Estimates for ideal, clean interfaces

estimated r2SCAN+rVV10 predicts that YGe3(010) deposited on LaRu2(100) has a work of separation of 3.69 J/m².

estimated r2SCAN+rVV10 gives Bi(0001) deposited on Ga(100) a work of separation of 0.64 J/m².

estimated r2SCAN+rVV10 gives Pbam Ru5Si3(010) on Ibam Ti6Ge5(010) a work of separation of 4.3 J/m².

estimated r2SCAN+rVV10 gives Ta(110) deposited on TaSe3(001) a work of separation of 2.73 J/m².

estimated r2SCAN+rVV10 predicts that P63mc BeO(11-20) on F-43m AgI(110) has a work of separation of 0.23 J/m².

estimated r2SCAN+rVV10 predicts that Li2CN2(101) deposited on rhombohedral InSe(0001) has a work of separation of 0.3 J/m².

estimated r2SCAN+rVV10 predicts that InS(010) deposited on PbSe(110) has a work of separation of 0.68 J/m².

estimated r2SCAN+rVV10 gives TaNi3(001) deposited on CaS(100) (remark: this method failed a lab check: work of separation) a work of separation of 1.53 J/m².